Surrogate-model predictions

formula, theory, remark, work of separation W_sep [J/m²]
Pd2Ge(10-10) (P-62m) deposited on HfO2(11-1) (P21/c), ML-predicted r2SCAN+rVV10, this method failed a lab check: work of separation, 1.15
Y(0001) on WSi-ended W5Si3(110), ML-predicted r2SCAN+rVV10, "this method has passed no lab check, and failed one on pairs that react", 3.56
Fe2B(211) (I4/mcm) deposited on Mo2N(101) (I41/amd), ML-predicted r2SCAN+rVV10, -, 4.87
Ag(100) (Fm-3m) deposited on Ca2AsI(10-14) (R-3m), ML-predicted r2SCAN+rVV10, this method failed a lab check: work of separation, 0.92
Sr2Sn(001) (Pnma) deposited on CdP2(100) (Pna21), ML-predicted r2SCAN+rVV10, -, 1.03
Rh(001) on CaWO4(112) (scheelite structure), ML-predicted r2SCAN+rVV10, this method failed a lab check: a work of adhesion's change between two substrates, 1
W(111) (Im-3m) deposited on Ti2GaN(0001) (P63/mmc), ML-predicted r2SCAN+rVV10, -, 4.59
AlB2(10-11) (P6/mmm) deposited on Y2O3(110) (Ia-3), ML-predicted r2SCAN+rVV10, this method failed a lab check: work of separation, 1.41
CaAg(010) (Cmcm) deposited on TbMg(100) (Pm-3m), ML-predicted r2SCAN+rVV10, -, 1.49
ZrTe(10-11) (P-6m2) deposited on TiSi(110) (Pnma), ML-predicted r2SCAN+rVV10, -, 2.46
Ti2GaN(0001) (P63/mmc) deposited on ScB12(111) (Fm-3m), ML-predicted r2SCAN+rVV10, -, 8.53
Fm-3m NaCl(100) on I-4m2 KGa3(112), ML-predicted r2SCAN+rVV10, -, 0.28
PdSi(101) (Pnma) deposited on HoTe(100) (Fm-3m), ML-predicted r2SCAN+rVV10, -, 1.75
Au(001) on Sn-ended Zr2SnC(0001), ML-predicted r2SCAN+rVV10, "this method has passed no lab check, and failed one on pairs that react", 2.35
Pm-3m Ti3AlN(110) on Fm-3m CaS(100), ML-predicted r2SCAN+rVV10, this method failed a lab check: work of separation, 1.8
Pm-3m RuAl(100) on Fm-3m CaO(100), ML-predicted r2SCAN+rVV10, this method failed a lab check: work of separation, 1.74
VTc(111) (Pm-3m) deposited on Fe2B(001) (I4/mcm), ML-predicted r2SCAN+rVV10, -, 4.97
Sr(001) on BaO(110), ML-predicted r2SCAN+rVV10, this method failed a lab check: a work of adhesion's change between two substrates, 0.95
UO3(100) (Pm-3m) deposited on InAs(110) (F-43m), ML-predicted r2SCAN+rVV10, -, 0.6
P4/mmm CoPt(101) on Cmcm TaB(111), ML-predicted r2SCAN+rVV10, -, 4.38
TiIr3(111) (Pm-3m) deposited on NdTe(100) (Fm-3m), ML-predicted r2SCAN+rVV10, -, 2.51
Fe4N(100) (Pm-3m) deposited on Pd7Se4(010) (P21212), ML-predicted r2SCAN+rVV10, -, 3.59
TiSi2(010) (Cmcm) deposited on CaZrO3(010) (Pnma), ML-predicted r2SCAN+rVV10, this method failed a lab check: work of separation, 1.62
Mg(10-10) (P63/mmc) deposited on RbSmO2(0001) (R-3m), ML-predicted r2SCAN+rVV10, this method failed a lab check: work of separation, 0.23
HfSe2(0001) (P-3m1) deposited on Mg2Sn(111) (Fm-3m), ML-predicted r2SCAN+rVV10, -, 0.63
Pm-3m Ba3SnO(110) on Pm-3n Nb3Te(100), ML-predicted r2SCAN+rVV10, -, 1.31
Mo(110) (Im-3m) deposited on CuAlTe2(103) (I-42d), ML-predicted r2SCAN+rVV10, this method failed a lab check: work of separation, 2.39
ZrRu(111) (Pm-3m) deposited on CoAsS(010) (Pca21), ML-predicted r2SCAN+rVV10, this method failed a lab check: work of separation, 2.84
CuAu3(110) (Pm-3m) deposited on Al(111) (Fm-3m), ML-predicted r2SCAN+rVV10, -, 2.7
Pm-3m FeCo(110) on I-43m Pd16S7(110), ML-predicted r2SCAN+rVV10, -, 3.04
La2O3(0001) (P-3m1) deposited on BeF2(10-10) (P3121), ML-predicted r2SCAN+rVV10, -, 1.51
LaB6(111) (Pm-3m) deposited on NiSb(10-10) (P63/mmc), ML-predicted r2SCAN+rVV10, -, 0.88